Estimated by a model fitted to DFT

ML-predicted HSE run on 4H-silicon carbide, Cr_i–Na_i center finished: binding energy (positive if they attract) (Cr_i(-1) + Na_i(+1) → Cr_i–Na_i(0)) = 0.97 eV
ML-HSE run on HfO2 (space group Pca21), Re on Hf's site next to Sn on Hf's site finished: binding energy (positive if they attract) (between neutral defects) = 0.06 eV